Surrogate-model predictions

1. Nb(100) on top of Al(110): ML-predicted r²SCAN+rVV10 work of separation 3.83 J/m²
2. CrSi2(10-10) on top of PbS(100): ML-predicted r²SCAN+rVV10 work of separation 1.72 J/m²
3. Ti6O(10-10) on top of VRh3(110): ML-predicted r²SCAN+rVV10 work of separation 6.06 J/m²
4. TiW(111) [bcc (111)] on top of ZrTe3(001): ML-predicted r²SCAN+rVV10 work of separation 2.7 J/m²
5. Bi2S3(100) on top of KZnF3(110): ML-predicted r²SCAN+rVV10 work of separation 0.48 J/m²
6. TaMoN(001) on top of CoB(110): ML-predicted r²SCAN+rVV10 work of separation 2.41 J/m²
7. Pt(100) on top of Co2MnSn(100): ML-predicted r²SCAN+rVV10 work of separation 5.12 J/m²
8. Cr2AlC(0001) on top of TiSi(110): ML-predicted r²SCAN+rVV10 work of separation 4.34 J/m²
9. K(110)/Nb2O5(100) interface: ML-predicted r²SCAN+rVV10 (remark: this method failed a lab check: a work of adhesion's change between two substrates) work of separation 1.15 J/m²
10. Pt3Ge(211) on top of MgF2(101): ML-predicted r²SCAN+rVV10 (remark: this method failed a lab check: work of separation) work of separation 0.52 J/m²
11. Os(10-10) on top of Ge2Sb2Te5(0001): ML-predicted r²SCAN+rVV10 (remark: this method failed a lab check: work of separation) work of separation 1.79 J/m²
12. C2/c CaGa4O7(20-1) on C2/m Ga4GeO8(20-1): ML-predicted r²SCAN+rVV10 work of separation 0.7 J/m²